Surrogate-model predictions

Compound, System, Functional, Result
monoclinic HfO2, Lu_Hf-Na_i complex, ML-predicted HSE06, binding energy (attraction positive) for Lu_Hf(-1) + Na_i(0) → Lu_Hf–Na_i(-1) 0.19 eV
α-Al2O3, diffusing W interstitials with charge +3, estimated HSE06, energy barrier for diffusion (excluding formation) 3.54 eV
zinc-blende SiC, extra Fe atom between lattice sites and Au on the C sublattice on neighbouring sites, ML-estimated HSE06, binding energy for Au_C(-2) + Fe_i(0) → Au_C–Fe_i(-2) 2.12 eV
monoclinic ZrO2, Ga substituting for Zr paired with substitutional Ba on the Zr site at nearest-neighbour distance, ML-estimated HSE06, "energy lowering upon pairing, Ba_Zr(-2) + Ga_Zr(-1) → Ba_Zr–Ga_Zr(-3) 0.41 eV"